Predictions of a model fitted to DFT (not simulated directly):

Calculations on amorphous Sb9Sn91 with ML-r2SCAN+rVV10 (remark: a learned potential made the glass) yield an elastic modulus (E) of 44.6 GPa.
Calculations on glassy O (3.254 g/cm3) with ML-r2SCAN+rVV10 (remark: a learned potential made the glass) yield an elastic modulus (E) of 305 GPa.
With ML-r2SCAN+rVV10, we obtain for glassy hafnium lanthanum oxynitride (La/(Hf+La) = 0.41, N/(N+O) = 0.4) (remark: a learned potential made the glass) an elastic modulus (E) of 110 GPa.
Calculations on glassy silicon-nitrogen-hydrogen (39 at.% Si, 23 at.% N and 38 at.% H, 2.262 g/cm3) with ML-r2SCAN+rVV10 (remark: a learned potential made the glass) yield an elastic modulus (E) of 101 GPa.